Neural-network predictions for real and hypothetical materials:

MoSSe monolayer (S side down) on a VS$_2$ electrode / ML-r2SCAN+rVV10 with HSE06 band edges (remark: this method failed a lab check) / φ$_{Bn}$: 1.11 eV
In$_{0.4375}$Al$_{0.5}$Ga$_{0.0625}$P/In$_{0.5625}$Al$_{0.125}$Ga$_{0.3125}$As heterostructure, pseudomorphic on GaAs(001) / ML-HSE06 with spin–orbit coupling (remark: this method failed a lab check) / valence band offset (In$_{0.4375}$Al$_{0.5}$Ga$_{0.0625}$P relative to In$_{0.5625}$Al$_{0.125}$Ga$_{0.3125}$As): -0.88 eV
PbMn$_2$Li$_4$F$_{12}$ [I4$_1$/amd] / ML-HSE06 / ion-clamped dielectric constant: 2.29
Be$_{0.9}$Ti$_{0.1}$O$_{1.1}$ on top of InGaP$_2$ / ML-r2SCAN with hybrid band edges (remark: a learned potential made the glass; this method failed a lab check) / conduction band offset (Be$_{0.9}$Ti$_{0.1}$O$_{1.1}$ relative to InGaP$_2$): 2.12 eV
film of CuPd(110) on Mg-terminated cubic perovskite-structured KMgF$_3$(001) / ML-r2SCAN+rVV10 with HSE06 band edges / φ$_{Bn}$: 4.93 eV
VSc$_4$LuO$_8$ [P2$_1$/c], (010) face / ML-r2SCAN / γ$_{surf}$: 1.34 J m⁻²
PaFe$_2$LaO$_8$ [I$\bar{4}$m2] / ML-r2SCAN+U / m$_h$*: 1.90 m₀
AlInMgSiO$_6$ [P2$_1$] / ML-r2SCAN / incompressibility: 211 GPa